# Values estimated by a neural network for possibly hypothetical materials (not calculations)

[ML-HSEsol] TlCu15ZnCo7Al8Te32 (space group No. 1): average volume per atom = 25 Å³ per atom
[ML-r2SCAN+rVV10] Ba3Sr2Ti4Sn5O20 (space group No. 2): average volume per atom = 14 Å³ per atom
[ML-r2SCAN+SOC] Si39Te16Se (space group No. 1): r²SCAN energy gap with spin-orbit interaction = 0.5 eV
[ML-r2SCAN] SrAl2Pt2Au (space group No. 123): imaginary dielectric function ε_2 (interband only) at 5 eV = 5.3